Estimates, from a fitted model

# ML-estimated mean atomic volume [Å^3]; ML-estimated thermal conductivity [W/(m K)]
Fe3PH6SrSeO14 | 10.0 2.67
Sr2Tb0.96Gd0.04IrO6 | 13.8 2.26
NdPt2O | 16.7 16.1
Be2SnGeBP5 | 17.1 13.4
Co6Te4Mo3O20 | 13.6 1.77
Ce2CdH2IN3O | 16.2 2.77
InCuAsO5 | 12.6 4.50
LiNa3(RuO3)2 | 10.7 3.46
Na4C3Mo3S4N3O10 | 17.1 1.58
K5MgZnH9 | 16.9 2.07
CsPH3O4I | 17.2 0.93
K3FeSe4O15 | 15.4 1.89
Sr13Dy8Zn4Pt4O37 (I4/m) | 13.7 1.60
H8AuC2BrN4O2 | 11.2 1.16
GdRu3Si2 | 15.6 14.8
RbV2TeSe10 | 27 0.60
K2Zn3H1.6Cs0.4S3O12F4 | 13.1 1.19
SmTiP | 19.8 7.9
CuS3N3O2 | 16.6 2.93
Ti2Fe2PbO8F2 | 11.8 2.46
Cs3Fe2I9 | 42 0.56
Na3TeI | 33 1.10
Bi8AsCuSe9 | 28 0.485
FeK5O16P4Sr2 | 14.5 2.16
CsCrMo2O8 | 17.9 1.84
CsEuNiO3 | 17.2 2.84
Be4ZnSn5As10 | 23 4.59
Cs4PbTe2MoO3F | 30 0.56
Lu3CrAl7 | 18.2 15.7
K2Zn3P4H20C4O12 | 10.4 1.33
MoC2Co | 9.4 28.6
Ho4In0.9Tl0.1Ni2Ge4 | 19.6 8.7